{"formula": "a-Ge₅₃Te₄₇", "xc": "ML-r2SCAN+D3", "remark": "a learned potential made the glass", "formation energy [eV atom⁻¹]": 0.07}
{"formula": "TiAs₂S₄", "sg": "C2/m", "xc": "ML-r2SCAN meta-GGA", "predicted band gap [eV]": 0.23}
{"formula": "OsPtB2", "sg": "P-6m2", "xc": "ML-r2SCAN meta-GGA", "predicted band gap [eV]": 0.00}
{"formula": "Al₀.₃₇₅Ga₀.₆₂₅P₀.₅Sb₀.₅/Hg₀.₂₅Zn₀.₁₈₇₅Mg₀.₅₆₂₅S on a (001) InP substrate", "xc": "ML-HSE06+SOC", "remark": "this method failed a lab check", "CBO (Hg₀.₂₅Zn₀.₁₈₇₅Mg₀.₅₆₂₅S relative to Al₀.₃₇₅Ga₀.₆₂₅P₀.₅Sb₀.₅) [eV]": -0.49}
{"formula": "TiCu2Al on GaSb(001)", "xc": "ML-r2SCAN meta-GGA", "interfacial energy [J m⁻²]": 0.99}
{"formula": "In₀.₁₈₇₅Ga₀.₈₁₂₅As₀.₅₆₂₅P₀.₄₃₇₅/Al₀.₉₃₇₅Ga₀.₀₆₂₅P₀.₆₂₅Sb₀.₃₇₅ on a (001) AlAs substrate", "xc": "ML-HSE06+SOC", "remark": "this method failed a lab check", "CBO (Al₀.₉₃₇₅Ga₀.₀₆₂₅P₀.₆₂₅Sb₀.₃₇₅ relative to In₀.₁₈₇₅Ga₀.₈₁₂₅As₀.₅₆₂₅P₀.₄₃₇₅) [eV]": -0.03}
{"formula": "KAlSiO₄", "sg": "P31c", "case": "migration of the aluminum vacancy, ion charge: 2, path: the easiest", "xc": "ML-r2SCAN+rVV10 on a learned potential's paths", "migration barrier [eV]": 1.75}
{"formula": "Pt₅Se₄(001) [P2₁/c] on alumina(100) [C2/m]", "xc": "ML-r2SCAN+rVV10 with HSE06 band edges", "remark": "this method failed a lab check", "φBn [eV]": 3.88}
{"formula": "Ca2CoZn6", "sg": "P-3m1", "case": "(0001) surface", "xc": "ML-r2SCAN meta-GGA", "E_vac − EF [eV]": 2.90}
{"formula": "RhPb₂ on InAlAs₂(001)", "xc": "ML-r2SCAN meta-GGA", "interfacial energy [J m⁻²]": 0.60}
{"formula": "dimolybdenum nitride (101) with a palladium(111) overlayer", "xc": "ML-r2SCAN+rVV10", "remark": "this method failed a lab check", "ideal work of separation [J m⁻²]": 3.55}
{"formula": "a-Ge₅₃Sb₄₇", "xc": "ML-r2SCAN with HSE06's shift", "remark": "a learned potential made the glass; this method failed a lab check", "predicted Tauc bandgap Eg [eV]": 0.27}